Estimated by a model fitted to DFT

O-vacancy-assisted migration of O-site S in polar orthorhombic hafnium(IV) oxide [Pca21] (doubly negative) was studied in ML-HSE06, where its migration barrier equals 3.27 eV.
N on C's site next to Te on Si's site in 4H-SiC [P63mc] was studied in surrogate HSE06 (remark: shallow levels aren't counted), where its ε(0/−1) − E_v equals 3 eV.
Hf on Al's site next to interstitial N in theta-Al2O3 [C2/m] was studied in estimated HSE06 (remark: shallow levels aren't counted), where its ε(−1/−2) − E_v equals 6.25 eV.
A Zn-site vacancy adjacent to a Si-on-In substitution in monoclinic InGaZnO4 (indium gallium zinc oxide) [P2/m] (an ordered alloy) was studied in ML-HSE06, where its complex binding energy for neutral pair from neutral constituents (> 0 is attractive) equals 2.54 eV.
Within ML-HSE06, a W-on-Zr substitution adjacent to a Ga-on-Zr substitution in monoclinic zirconium(IV) oxide is found to have a complex binding energy for Ga_Zr⁰ + W_Zr⁺² -> (Ga_Zr-W_Zr)⁺² (> 0 is attractive) of 0.37 eV.
Within ML-predicted HSE06, a W-on-Ga substitution adjacent to a Sc-on-Ga substitution in alpha-gallium mononitride is found to have a complex binding energy for neutral pair from neutral constituents (> 0 is attractive) of 0.19 eV.
Diffusion of interstitial Au in diamond-cubic elemental silicon [Fd-3m] (singly negative) was studied in ML-estimated HSE06, where its migration barrier equals 0.73 eV.
Within estimated HSE06, Be on Al's site next to interstitial N in zinc-blende AlAs [F-43m] is found to have a complex binding energy for Fermi energy at mid-gap (> 0 is attractive) of 0.23 eV.
A Zr-on-Mo substitution adjacent to a La-on-Mo substitution in 2H-moly disulfide was studied in estimated HSE06 (remark: shallow levels aren't counted), where its E_c − ε(−2/−3) equals 0.19 eV.
Within ML-estimated HSE06, an As-site vacancy adjacent to a Ti-on-In substitution in CuAu-type In0.5Ga0.5As (an ordered alloy) (remark: shallow levels aren't counted) is found to have an ε(+2/0) − E_v of 0.48 eV.
Nb on La's site next to Zr on La's site in hexagonal La2O3 [P-3m1] was studied in ML-HSE06, where its complex binding energy for neutral pair from neutral constituents (> 0 is attractive) equals 0.35 eV.
Within ML-predicted HSE06, a S-on-O substitution adjacent to an I-on-O substitution in argutite (germanium(IV) oxide) (remark: shallow levels aren't counted) is found to have an ε(+3/+1) − E_v of 0.76 eV.
P on Ga's site next to P on Ga's site in zinc-blende GaAs [F-43m] was studied in surrogate HSE06, where its complex binding energy for Fermi energy at the valence band edge (> 0 is attractive) equals -1.07 eV.
Within ML-estimated HSE06, a Sn interstitial adjacent to a Li interstitial in rutile tin(IV) oxide is found to have a complex binding energy for Fermi energy at the conduction band edge (> 0 is attractive) of 0.06 eV.
Within ML-predicted HSE06, a Sc-on-Cd substitution adjacent to an Ag-on-Cd substitution in zinc-blende cadmium(II) telluride [F-43m] is found to have a complex binding energy for Fermi energy at the conduction band edge (> 0 is attractive) of 0.3 eV.
Diffusion of interstitial In in bulk 2H-tungsten(IV) sulfide [P63/mmc] (triply positive) was studied in ML-predicted r2SCAN, where its migration barrier equals 1.32 eV.
A Zn-on-Ga substitution adjacent to a Mo-on-Ga substitution in beta-gallium sesquioxide [C2/m] was studied in ML-estimated HSE06, where its complex binding energy for Mo_Ga⁺¹ + Zn_Ga⁻¹ -> (Mo_Ga-Zn_Ga)⁰ (> 0 is attractive) equals 0.51 eV.
Within ML-HSE06, an O interstitial adjacent to a F interstitial in α-quartz silicon(IV) oxide (remark: shallow levels aren't counted) is found to have an ε(−1/−3) − E_v of 5.3 eV.
Diffusion of interstitial In in cuprite red copper oxide [Pn-3m] (triply positive) was studied in ML-predicted r2SCAN, where its migration barrier equals 0.59 eV.
Si migration by the interstitial mechanism in AlN [P63mc] (wurtzite, charge +2) was studied in ML-estimated r2SCAN, where its migration barrier equals 1.27 eV.
Within ML-estimated HSE06, a N interstitial adjacent to a C-on-O substitution in B1 magnesium monoxide is found to have a complex binding energy for C_O⁰ + N_i⁰ -> (C_O-N_i)⁰ (> 0 is attractive) of 2.41 eV.
Within ML-estimated HSE06, As on In's site next to F on P's site in zinc-blende InP [F-43m] is found to have a complex binding energy for Fermi energy at the conduction band edge (> 0 is attractive) of 1.53 eV.
Within estimated HSE06, F on O's site next to S on O's site in HfZrO4 [Pc] (an ordered alloy) (remark: shallow levels aren't counted) is found to have an ε(+1/−1) − E_v of 5.17 eV.
Within ML-predicted HSE06, diffusion of interstitial Mn in bixbyite diindium trioxide [Ia-3] (net charge +4) is found to have a migration barrier of 1.25 eV.
Within ML-predicted HSE06, a Li interstitial adjacent to a K interstitial in cubic scandium sesquioxide is found to have a complex binding energy for neutral pair from neutral constituents (> 0 is attractive) of 0.81 eV.
Hf on B's site next to a vacancy of B in BN [F-43m] was studied in ML-estimated HSE06, where its complex binding energy for Hf_B⁺¹ + V_B⁻³ -> (Hf_B-V_B)⁻² (> 0 is attractive) equals 3.67 eV.
A Ti-site vacancy adjacent to a La-on-Ti substitution in anatase (titanium(IV) oxide) was studied in ML-predicted HSE06 (remark: shallow levels aren't counted), where its ε(+1/0) − E_v equals 1.11 eV.